Approximate values from a learned model for known or invented materials.

Q: What does ML-DFT-r2SCAN give for Ba<sub>3</sub>MgPdO<sub>6</sub> (space group No. 167)?
A: The highest zone-center longitudinal optical phonon frequency is 596 cm-1.

Task: estimate the ML-DFT-r2SCAN result for Sc<sub>10</sub>NbTe<sub>2</sub>N<sub>9</sub> (space group No. 44).
Answer: bulk/shear modulus ratio 1.48